These calculated values have been blurred a little, so none is exact

| compound | space group | system | method | remark | result |
|---|---|---|---|---|---|
| 4H-SiC | - | vacancy of Si next to interstitial F | approximate HSE06 | v_Si–F_i can rearrange into a lower defect | energy of the 0/-1 transition below the conduction band bottom 1.32 eV |
| hexagonal La2O3 | - | interstitial W atom [+2] | approximate r2SCAN | - | migration energy (within the (0 0 1) plane) 1.51 eV |
| HfZrO4 | Pc | nearest-neighbor pair of a H atom at an interstitial site and a H interstitial, an ordered alloy | approximate HSE06 | - | complex binding energy for total charge -2 0.35 eV |
| zinc-blende GaAs | - | Mg-on-Ga substitution with an extra Li atom between lattice sites as its nearest neighbour | approximate HSE06 | - | binding energy, neutral complex from neutral partners 1.42 eV |
| GaN | P63mc | H migration by the interstitial mechanism, wurtzite, charge +1 | approximate r2SCAN | - | energy barrier for diffusion (excluding formation) (within the (0 0 1) plane) 0.39 eV |
| 2H-WSe2 | P63/mmc | 1NN complex of one Nb atom in place of a host W atom with the N-on-Se substitution | approximate HSE06 | - | -1/-2 ionization level above the VBM 0.48 eV |
| zinc-blende BAs | - | +1 state of Au_i | approximate HSE06 | - | migration energy (in all three dimensions) 0.38 eV |
| cubic diamond (C) | - | substitutional Mg on the C site and the C_i defect on neighbouring sites | approximate HSE06 | Mg_C–C_i(0) has rearranged away from the named sites | binding energy, neutral complex from neutral partners 4.81 eV |
| HfO2 | Pca21 | 1NN complex of La on the Hf sublattice with substitutional Sr on the Hf site | approximate HSE06 | the host may rearrange around La_Hf–Sr_Hf(0) | binding energy associated with La_Hf(0) + Sr_Hf(0) → La_Hf–Sr_Hf(0) 0.71 eV |
| Al2O3 | C2/m | Zn_i(0), θ-phase | approximate HSE06 | - | migration barrier (along [0 1 0]) 0.76 eV |
| rutile GeO2 | P42/mnm | empty O lattice site and F at a site normally held by O on neighbouring sites | approximate HSE06 | - | energy released by the reaction F_O(+1) + v_O(+2) → F_O–v_O(+3) -0.68 eV |
| beta-Si3N4 | - | nearest-neighbor pair of a V_Si vacancy and phosphorus at a silicon site | approximate HSE06 | the host may rearrange around P_Si–v_Si(-2); P_Si–v_Si can rearrange into a lower defect | location of ε(-2/-3) above the valence band edge 2.99 eV |